ML estimates for real and hypothetical materials (not simulated directly):

Hf3Pd2Sn3 (space group P-62m) / ML-r²SCAN / bulk modulus 128 GPa
β-Al0.5In0.25Ga1.25O3/β-Al0.5Ga1.5O3 on β-Ga2O3(010) / an ML model of a dielectric-dependent hybrid + spin-orbit coupling (remark: this method failed a lab check) / CBO (β-Al0.5Ga1.5O3 − β-Al0.5In0.25Ga1.25O3) 0.3 eV